Estimates for ideal, clean interfaces

Calculations on Rh(001) on Sn-ended CaSnO3(010) (orthorhombic perovskite structure) with surrogate r2SCAN+rVV10 (remark: this method failed a lab check: a work of adhesion's change between two substrates) yield an interfacial work of separation of 2.4 J m-2.
With surrogate r2SCAN+rVV10, we obtain for P6422 TaSi2(10-10) on F-43m ZnS(110) (remark: this method failed a lab check: work of separation) an interfacial work of separation of 1.6 J m-2.
With surrogate r2SCAN+rVV10, we obtain for hexagonal ScB$_{2}$ (0001) grown on hexagonal ZnO (10$\bar{1}$0) (remark: this method failed a lab check: work of separation) an interfacial work of separation of 3.5 J m-2.
Calculations on Mn5Si3-type Y$_{5}$Si$_{3}$ (10$\bar{1}$0) grown on monoclinic CuAl (11$\bar{2}$) with surrogate r2SCAN+rVV10 yield an interfacial work of separation of 3 J m-2.
With surrogate r2SCAN+rVV10, we obtain for Ca(111) on TaN-ended Ta2N(11−21) (ε-Fe2N structure) (remark: this method has passed no lab check, and failed one on pairs that react) an interfacial work of separation of 2 J m-2.
Calculations on P63/mmc Zn(10-10) on Fm-3m Pd(111) with surrogate r2SCAN+rVV10 yield an interfacial work of separation of 4.1 J m-2.
With surrogate r2SCAN+rVV10, we obtain for B2 HoRh (110) grown on tetragonal NbP (001) an interfacial work of separation of 3.5 J m-2.
With surrogate r2SCAN+rVV10, we obtain for hexagonal MoN (10$\bar{1}$0) grown on orthorhombic CsPbBr$_{3}$ (010) (remark: this method failed a lab check: work of separation) an interfacial work of separation of 1.2 J m-2.
With surrogate r2SCAN+rVV10, we obtain for cubic Ni$_{3}$Ge (100) grown on fcc Al (100) an interfacial work of separation of 5.1 J m-2.
With surrogate r2SCAN+rVV10, we obtain for Rb2PtCl6(100) covered by NbSb2(20-1) (remark: this method failed a lab check: work of separation) an interfacial work of separation of 0.2 J m-2.
With surrogate r2SCAN+rVV10, we obtain for Pnma Pt2Ge3(100) on Pm-3n V3Sn(111) an interfacial work of separation of 4.2 J m-2.
Calculations on fcc Au (100) grown on hexagonal Mg (0001) with surrogate r2SCAN+rVV10 yield an interfacial work of separation of 2.8 J m-2.
Calculations on hexagonal Dy (0001) grown on cubic TaIr$_{3}$ (110) with surrogate r2SCAN+rVV10 yield an interfacial work of separation of 4.7 J m-2.
Calculations on tetragonal Mn$_{2}$Au (103) grown on cubic YPo (100) with surrogate r2SCAN+rVV10 yield an interfacial work of separation of 1.6 J m-2.
With surrogate r2SCAN+rVV10, we obtain for P63mc GaN(11-20) on Pm-3m LaAlO3(110) an interfacial work of separation of 1.7 J m-2.
With surrogate r2SCAN+rVV10, we obtain for Si$_{3}$N$_{4}$ (10$\bar{1}$0) (α-silicon nitride type) with a Na (110) overlayer (remark: this method failed its lab check) an interfacial work of separation of 1.5 J m-2.